Machine-learning estimates.

ML-r²SCAN run on monoclinic C10H6Cl4O2P2 [P21] finished: ion-clamped dielectric constant (r²SCAN) = 2.89
ML-r²SCAN run on tetragonal KNdO2 [P4mm] finished: optical dielectric constant = 3.34